Within ML-DFT-r2SCAN, orthorhombic HgTiN2 [Pna2_1, No. 33] is found to have a predicted energy gap of 1.46 eV.

Within ML-DFT-r2SCAN, cubic CuGa5Sc8 [F-43m, No. 216] is found to have a predicted energy gap of 0.00 eV.

Within ML-HSE06+SOC, GaAs0.6875P0.3125/Hg0.0625Zn0.9375S0.6875Te0.3125 on GaAs(001) (remark: this method failed a lab check) is found to have an Ev(GaAs0.6875P0.3125) - Ev(Hg0.0625Zn0.9375S0.6875Te0.3125) of 0.41 eV.

tetragonal BaIn2O2 [I4_1/amd, No. 141] was studied in ML-DFT-r2SCAN, where its average linear thermal expansivity at T = 300 K equals 14.6 10⁻⁶/K.

Gd2Mo3O12 [P-421m] was studied in ML-DFT-HSE06, where its ε∞ equals 3.13.

KTa4Si4 [P4/mmm] was studied in ML-DFT-r2SCAN, where its ΔHf equals -0.29 eV atom⁻¹.

Within ML-DFT-r2SCAN, triclinic C22H24Cd2N6O14 [P-1, No. 2] is found to have an ε_elec from r2SCAN of 2.83.

Within ML-DFT-r2SCAN, monoclinic Lu3Ga10Co5 [C2/c, No. 15] is found to have a ΔHf of -0.41 eV atom⁻¹.

Ni replacing Al (Ni_Al) in orthorhombic Al2Te2Se [Cmc2_1, No. 36] was studied in an ML model of the study of a defect (r2SCAN+rVV10, against HSE06's band edges, with one trapped carrier's self-interaction removed) (remark: further charges may be stable), where its E_f(defect) at EF = (EV + EC)/2 for the most favorable chemical potentials equals 0.86 eV.

CuS [P63mc] was studied in ML-DFT-HSE06, where its predicted energy gap equals 0.00 eV.

Within ML-DFT-r2SCAN, tetragonal Ca3MgAu4 [P4/mmm, No. 123] is found to have a ΔHf of -0.74 eV atom⁻¹.

amorphous 87SiO2–9.3ZrO2–3.6P2O5 (mol%) was studied in ML-DFT-r2SCAN (remark: a learned potential made the glass), where its static relative permittivity equals 4.43.